Surrogate-model predictions for known or invented materials (not calculations)

At the ML-r²SCAN with HSE06 band edges level, Nb3Pb on GaSb(001) (remark: this method failed a lab check) shows a Schottky barrier to the conduction band of 0.4 eV. According to ML-r²SCAN with HSE06 band edges, Lu3Si5 deposited on AlGaN2 (10-10) (remark: this method failed a lab check) has a Schottky barrier to the conduction band of 1.5 eV. According to ML-r²SCAN with HSE06 band edges, ZrAs deposited on Si (111) (remark: this method failed a lab check) has a Schottky barrier to the conduction band of 0.3 eV. At the ML-r²SCAN with HSE06 band edges level, C49-TiSi2 deposited on InAlP2 (001) (remark: this method failed a lab check) shows a Schottky barrier to the conduction band of 1.1 eV. According to ML-r²SCAN with HSE06 band edges, ScRh on AlGaAs2(001) (remark: this method failed a lab check) has a Schottky barrier to the conduction band of 0.7 eV. According to ML-r²SCAN with HSE06 band edges, FeCo2Si deposited on Si (001), with segregated Sb (remark: this method failed a lab check) has a Schottky barrier to the conduction band of 0.4 eV. At the ML-r²SCAN with HSE06 band edges level, Ca5Ge3 on Si(001) (remark: this method failed a lab check) shows a Schottky barrier to the conduction band of 0.5 eV. At the ML-r²SCAN with HSE06 band edges level, HfGa2 deposited on Cd2SeTe (001) (remark: this method failed a lab check) shows a Schottky barrier to the conduction band of 0.0 eV. At the ML-r²SCAN with HSE06 band edges level, NbRh3 deposited on Si (110), with segregated Zr (remark: this method failed a lab check) shows a Schottky barrier to the conduction band of 0.6 eV. According to ML-r²SCAN with HSE06 band edges, ScRh3 on In2AsP(001) (remark: this method failed a lab check) has a Schottky barrier to the conduction band of -0.1 eV. At the ML-r²SCAN with HSE06 band edges level, ScIn3 on Si(001), with segregated Sb (remark: this method failed a lab check) shows a Schottky barrier to the conduction band of 0.1 eV. According to ML-r²SCAN with HSE06 band edges, In deposited on 3C-SiC (110) (remark: this method failed a lab check) has a Schottky barrier to the conduction band of 0.7 eV.